According to ML-HSE06, Cl7SeTa3 (space group P3m1) has an estimated Eg of 1.60 eV. At the ML-HSE06 level, BaAuSe3 (space group P21/m) shows an estimated Eg of 0.00 eV. According to ML-GW (G₀W₀@r2SCAN), AsMo2O8 (space group Cm) has an estimated Eg of 2.61 eV. At the ML-HSE06 level, Ca2S4Ti (space group Pnma) shows an estimated Eg of 3.38 eV. At the ML-HSE06 level, Cs6F18Mo2Pu (space group P6_3/mmc) shows an estimated Eg of 1.88 eV. At the ML-HSE06 level, Au5Cu3Sr2TiZr2 (space group P2/m) shows an estimated Eg of 0.00 eV. According to ML-HSE06, MnGaSe3 (space group Pnma) has an estimated Eg of 0.00 eV. At the ML-HSE06 level, BiNaSeTe (space group R3m) shows an estimated Eg of 1.64 eV.